# Values estimated by a neural network for real and hypothetical materials

With ML-r²SCAN+D4, we obtain for Ac2Zn2S (space group No. 166) an estimated band gap of 0.00 eV.

Calculations on Mg2BeSn3N6 (space group P-4m2) with ML-DFT (r2SCAN) yield a static permittivity of 10.9.

With ML-r²SCAN+rVV10 with HSE06 band edges, we obtain for CuPd(110) on top of LaGaO3(100) an electron barrier of 2.42 eV.

Calculations on amorphous Si61Mg18Ca15B6 oxynitride with 28% N with ML-DFT (r2SCAN) (remark: a learned potential made the glass) yield a static dielectric constant of 7.8.